- Na in Ag at 650 K: ML-r2SCAN meta-GGA Gibbs energy of GB segregation -0.25 eV
- Pt in the W matrix (T = 600 K): ML-r2SCAN meta-GGA Gibbs energy of GB segregation -1.75 eV
- Cl in Ag at 750 K: ML-r2SCAN meta-GGA Gibbs energy of GB segregation -0.48 eV
- As in the Ni matrix (T = 400 K): ML-r2SCAN meta-GGA Gibbs energy of GB segregation -0.67 eV
- B in the Mo matrix (T = 650 K): ML-r2SCAN meta-GGA Gibbs energy of GB segregation -2.94 eV
- Rh in Cu at 450 K: ML-r2SCAN meta-GGA Gibbs energy of GB segregation -0.13 eV
- O in the Ti matrix (T = 900 K): ML-r2SCAN meta-GGA Gibbs energy of GB segregation -0.07 eV
- Ta in the Al matrix (T = 550 K): ML-r2SCAN meta-GGA Gibbs energy of GB segregation -0.32 eV
- P in Cu at 550 K: ML-r2SCAN meta-GGA Gibbs energy of GB segregation -0.87 eV
- Ba in Cu at 800 K: ML-r2SCAN meta-GGA Gibbs energy of GB segregation -2.27 eV
- Hg in the Ag matrix (T = 600 K): ML-r2SCAN meta-GGA Gibbs energy of GB segregation -0.13 eV
- H in the W matrix (T = 550 K): ML-r2SCAN meta-GGA Gibbs energy of GB segregation -1.43 eV
- F in the Ni matrix (T = 750 K): ML-r2SCAN meta-GGA Gibbs energy of GB segregation -1.43 eV
- Au in Ru at 650 K: ML-r2SCAN meta-GGA Gibbs energy of GB segregation -0.70 eV
- Pd in the Co matrix (T = 900 K): ML-r2SCAN meta-GGA Gibbs energy of GB segregation -0.31 eV
- O in Cu at 550 K: ML-r2SCAN meta-GGA Gibbs energy of GB segregation -0.85 eV
- Pd in the Au matrix (T = 600 K): ML-r2SCAN meta-GGA Gibbs energy of GB segregation -0.06 eV
- O in the Al matrix (T = 550 K): ML-r2SCAN meta-GGA Gibbs energy of GB segregation -0.33 eV
- N in the Al matrix (T = 400 K): ML-r2SCAN meta-GGA Gibbs energy of GB segregation -0.41 eV
- B in the Rh matrix (T = 400 K): ML-r2SCAN meta-GGA Gibbs energy of GB segregation -1.22 eV
- Ni in the Ta matrix (T = 550 K): ML-r2SCAN meta-GGA Gibbs energy of GB segregation -1.31 eV
- Zr in the Pt matrix (T = 700 K): ML-r2SCAN meta-GGA Gibbs energy of GB segregation -0.16 eV
- F in the Ag matrix (T = 750 K): ML-r2SCAN meta-GGA Gibbs energy of GB segregation -0.59 eV
- Te in the Ni matrix (T = 850 K): ML-r2SCAN meta-GGA Gibbs energy of GB segregation -0.92 eV